Machine-learning estimates, not calculations

Q: What does estimated HSE06 give for the Bi_Si–N_C center in 4H-SiC (#186) (remark: shallow levels aren't counted)?
A: The (+2/0) defect level above the top of the valence band is 1.5 eV.